Rough figures, taken from calculations and perturbed at random.

Note that the approximate DFT-r2SCAN energy barrier for three-dimensional migration for interstitial tantalum diffusion in Te1 Zn1 (q=+2, unpaired electrons: 3) (remark: The search reached its limit of time before it had tried every likely hop, so a lower path is likelier than usual; If the spin changes on the way, to 1 unpaired electrons, the barrier in r2SCAN could be as low as 1.74 eV) is about 1.7 eV.
Approximate DFT-HSE06 energy barrier for three-dimensional migration for Ge migration by the interstitial mechanism in BN (F-43m, zinc-blende, charge 0): 5.75 eV.
Checked the approximate DFT-HSE06 energy barrier for three-dimensional migration for magnesium-vacancy-assisted migration of magnesium-site zinc in Mg1 O1 (q=-2) (remark: 1 of the search's elastic bands or relaxations gave no result, which could hide a lower path) and got 2.51 eV.
The migration energy in the (0 0 1) plane that approximate DFT-HSE06 assigns to interstitial hydrogen diffusion in La2 O3 (P-3m1, trigonal, hexagonal, q=-1) is 1.5 eV.
Approximate DFT-r2SCAN predicts the ΔE_m ([1 0 1] direction) for In migration by the vacancy mechanism in TiSi2 (Fddd, C54, on Ti's site, paired with a vacancy of Ti) to be 4.2 eV.
Checked the approximate DFT-r2SCAN energy barrier for three-dimensional migration for interstitial ruthenium diffusion in C1 Si1 (F-43m, cubic, 3C, q=+2) and got about 3.17 eV.
As for zinc-vacancy-assisted migration of zinc-site cadmium in S1 Zn1 (F-43m, cubic, zinc-blende, q=-2), the energy barrier for three-dimensional migration with approximate DFT-HSE06 comes out at 1.4 eV.
In the case of interstitial palladium diffusion in O3 Sc2 (Ia-3, cubic, bixbyite, q=0), the energy barrier for three-dimensional migration from approximate DFT-r2SCAN is about 0.6 eV.
When Pd migration by the interstitial mechanism in YOF (R-3m, rhombohedral, charge 0) is treated with approximate DFT-r2SCAN, the migration energy in the (0 0 1) plane is about 1.45 eV.
The approximate DFT-r2SCAN result for the migration energy in the (0 0 1) plane of interstitial germanium diffusion in Mo1 S2 (P63/mmc, hexagonal, bulk 2H, q=0) (remark: r2SCAN's barrier changed by -0.16 eV from the smaller supercell to the larger, so it may not be converged in the cell's size) is 0.7 eV.
Result for vanadium migration by the interstitial mechanism in InP (F-43m, zinc-blende, charge +3, unpaired electrons: 2) (remark: The program warned of excitonic_instability at the lowest form or on the highest hop, so an electronic state may not be the lowest), approximate DFT-HSE06 level, energy barrier for three-dimensional migration: 1.54 eV.
The approximate DFT-HSE06 value of the energy barrier for three-dimensional migration for interstitial antimony diffusion in O3 Sr1 Ti1 (I4/mcm, tetragonal, tetragonal, q=+5) is 4.37 eV.
For the energy barrier for three-dimensional migration for interstitial chlorine diffusion in Al1 N1 (q=+1), the approximate DFT-HSE06 value is about 2.09 eV.
In the case of hafnium-vacancy-assisted migration of hafnium-site indium in Hf1 O2 (P21/c, monoclinic, monoclinic, q=-5) (remark: The guest and the vacancy have formal charges of one sign, so they may repel, and be kept together only by the definition), the ΔE_m ([0 0 1] direction) from approximate DFT-HSE06 is about 2.69 eV.
For the ΔE_m ([0 1 0] direction) for interstitial palladium diffusion in Ga2 O3 (C2/m, monoclinic, β-phase, q=0), the approximate DFT-HSE06 value is about 0.74 eV.
